Learned estimates of DFT results for real and hypothetical materials (not calculations).

ML-DFT-r2SCAN run on FeHO (P4/nmm), at a temperature of 300 K finished: lattice thermal conductivity at a grain size of 100 nm = 9.5 W/(m·K)
ML-r2SCAN+U run on NiW2O6 (C2/m), at a temperature of 300 K finished: lattice thermal conductivity at a grain size of 100 nm = 4.9 W/(m·K)
ML-DFT-r2SCAN run on Gd2SiO4S (Pbcm), at a temperature of 300 K finished: lattice thermal conductivity at a grain size of 100 nm = 2.26 W/(m·K)
ML-DFT-r2SCAN run on TaFeSi4B4 (Ama2), at a temperature of 300 K finished: lattice thermal conductivity at a grain size of 100 nm = 8.8 W/(m·K)
ML-r2SCAN+U run on ZnPt3O6 (Cmmm), at a temperature of 300 K finished: lattice thermal conductivity at a grain size of 100 nm = 11.1 W/(m·K)
ML-DFT-r2SCAN run on Ca3C3Te (P-6m2), at a temperature of 300 K finished: lattice thermal conductivity at a grain size of 100 nm = 1.65 W/(m·K)
ML-DFT-r2SCAN run on calcium pyrovanadate (Fd-3m), at a temperature of 300 K finished: lattice thermal conductivity at a grain size of 100 nm = 2.42 W/(m·K)
ML-r2SCAN+U run on ScBiNi2O6 (R3), at a temperature of 300 K finished: lattice thermal conductivity at a grain size of 100 nm = 5.3 W/(m·K)
ML-DFT-r2SCAN run on Cs4FeCoTe8Se8 (Fddd), at a temperature of 300 K finished: lattice thermal conductivity at a grain size of 100 nm = 0.330 W/(m·K)
ML-DFT-r2SCAN run on AgInTeS (I2_12_12_1), at a temperature of 300 K finished: lattice thermal conductivity at a grain size of 100 nm = 0.48 W/(m·K)
ML-DFT-r2SCAN run on Sc7Al7GaRhO24 (Cm), at 300 K finished: lattice thermal conductivity at a grain size of 100 nm = 6.2 W/(m·K)
ML-DFT-r2SCAN run on SrGeN2 (Pna2_1), at a temperature of 300 K finished: lattice thermal conductivity at a grain size of 100 nm = 3.00 W/(m·K)
ML-DFT-r2SCAN run on Rb2Zn3S4 (Ibam), at a temperature of 300 K finished: lattice thermal conductivity at a grain size of 100 nm = 1.09 W/(m·K)
ML-DFT-r2SCAN run on Mg3BAs3 (Pm-3), at a temperature of 300 K finished: lattice thermal conductivity at a grain size of 100 nm = 1.75 W/(m·K)
ML-r2SCAN+U run on CaMo2O6 (C2/m), at 300 K finished: lattice thermal conductivity at a grain size of 100 nm = 4.01 W/(m·K)
ML-DFT-r2SCAN run on strontium selenate (P-42_1m), at a temperature of 300 K finished: lattice thermal conductivity at a grain size of 100 nm = 1.22 W/(m·K)
ML-r2SCAN+rVV10 run on GaAlTe2 (P6_3mc), at a temperature of 300 K finished: lattice thermal conductivity at a grain size of 100 nm = 6.6 W/(m·K)
ML-r2SCAN+U run on YBiNi2O6 (R3), at a temperature of 300 K finished: lattice thermal conductivity at a grain size of 100 nm = 4.4 W/(m·K)
ML-DFT-r2SCAN run on ScAg4HS4 (R3m), at 300 K finished: lattice thermal conductivity at a grain size of 100 nm = 0.65 W/(m·K)
ML-r2SCAN+rVV10 run on HfZrGeTe6 (Ama2), at a temperature of 300 K finished: lattice thermal conductivity at a grain size of 100 nm = 1.96 W/(m·K)
ML-DFT-r2SCAN run on RuAl5Se8 (C2), at a temperature of 300 K finished: lattice thermal conductivity at a grain size of 100 nm = 2.66 W/(m·K)
ML-DFT-r2SCAN run on Ca5Ge2N6 (C2/c), at a temperature of 300 K finished: lattice thermal conductivity at a grain size of 100 nm = 1.47 W/(m·K)
ML-DFT-r2SCAN run on NaTl3F6 (Fm-3m), at a temperature of 300 K finished: lattice thermal conductivity at a grain size of 100 nm = 0.65 W/(m·K)
ML-r2SCAN+rVV10 run on Ra2SrSe3 (P-3m1), at a temperature of 300 K finished: lattice thermal conductivity at a grain size of 100 nm = 2.79 W/(m·K)